Learned estimates of DFT results (not first-principles results)

We ran ML-RPBE on the NaCdAlS3(010) surface (Cc, monoclinic) and found that its H adsorption energy (RPBE) is 1.17 eV. When the MnV2O7(001) surface (P4/n, tetragonal) is calculated with an ML model of the study of adsorption in HSE06 (starting from r2SCAN's structures), the ΔE_ads(CO) at the HSE06 level is -0.21 eV. When the RuO2(101) surface (Pnma, orthorhombic) is calculated with an ML model of the study of adsorption in HSE06+D4 (starting from r2SCAN's structures), the adsorption energy E_ads of OH calculated using HSE06 with the D4 dispersion correction is 0.56 eV. We ran ML-RPBE on the YPd3O4(110) surface (Pm-3n, cubic) and found that its Cl adsorption energy (RPBE) is -0.96 eV. When the Rh2IrSi2(01-11) surface (P-3m1, trigonal) is calculated with ML-DFT-r2SCAN, the COOH adsorption energy using the regularized-restored SCAN (r²SCAN) functional is -1.38 eV. We ran an ML model of the study of adsorption in HSE06 (starting from r2SCAN's structures) on the (001) surface of ScB2C (P42/mbc) and found that its ΔE_ads(CO) at the HSE06 level is -2.71 eV. We ran ML-DFT-r2SCAN on the (001) surface of CoRh3Zn2 (P4/mmm) and found that its E_ads(H) from r2SCAN is -0.56 eV. We ran ML-RPBE on the ScCu(110) surface (Pm-3m, cubic) and found that its E_ads of OH (RPBE) is -1.96 eV. We ran an ML model of the study of adsorption in HSE06+D4 (starting from r2SCAN's structures) on the (012) surface of Pb3Ti15Se19 (Pmm2) and found that its adsorption energy of chlorine from HSE06 with the D4 dispersion correction is -2.41 eV. We ran ML-DFT-r2SCAN on the GdIr3B2(11-21) surface (P6/mmm, hexagonal) and found that its CO adsorption energy using the regularized-restored SCAN (r²SCAN) functional is -2.53 eV. We ran ML-RPBE on the Pd2Si(013) surface (Pnma, orthorhombic) and found that its O adsorption energy (RPBE) is 0.04 eV. When the LaAlCu2Sn(010) surface (C222, orthorhombic) is calculated with ML-RPBE, the O adsorption energy (RPBE) is -1.61 eV. When the Co4AlIr4(001) surface (Immm, orthorhombic) is calculated with ML-RPBE, the H adsorption energy (RPBE) is -0.41 eV. We ran an ML model of the study of adsorption in HSE06 (starting from r2SCAN's structures) on the Ga3Bi4(111) surface (Cmmm, orthorhombic) and found that its ΔE_ads(CO) at the HSE06 level is -0.15 eV. We ran an ML model of the study of adsorption in HSE06+D4 (starting from r2SCAN's structures) on the Cr3Rh3CN2(010) surface (Fmm2, orthorhombic) and found that its adsorption energy of oxygen from HSE06 with the D4 dispersion correction is -0.06 eV. When the Sc2Pt3(011) surface (Fdd2, orthorhombic) is calculated with ML-RPBE, the E_ads of CO (RPBE) is -1.38 eV. We ran ML-RPBE on the TiGa2Ge(112) surface (P42/mmc, tetragonal) and found that its E_ads of CO (RPBE) is -1.10 eV. We ran an ML model of the study of adsorption in HSE06+D4 (starting from r2SCAN's structures) on the In2GaRu(110) surface (Fm-3m, cubic) and found that its adsorption energy of hydrogen from HSE06 with the D4 dispersion correction is -0.45 eV. When the Pd3CoS8(011) surface (Pmma, orthorhombic) is calculated with ML-RPBE, the S adsorption energy (RPBE) is 0.47 eV. When the Sc3Rh4Cu(02-21) surface (R-3m, rhombohedral) is calculated with ML-DFT-r2SCAN, the E_ads(F) from r2SCAN is -2.33 eV. We ran ML-DFT-r2SCAN on the PtGe(102) surface (Pnma, orthorhombic) and found that its E_ads(H) from r2SCAN is -0.29 eV. We ran ML-RPBE on the (110) surface of HfNi2 (I4/mmm) and found that its H adsorption energy (RPBE) is -0.57 eV. When the (10-10) surface of Ta3NiC2 (P63/mmc) is calculated with ML-BEEF-vdW, on RPBE's structures, the E_ads of CO (BEEF-vdW) is -1.91 eV. We ran ML-RPBE on the Hf2ZrNi4Sb4(102) surface (I-42m, tetragonal) and found that its H adsorption energy (RPBE) is -0.76 eV.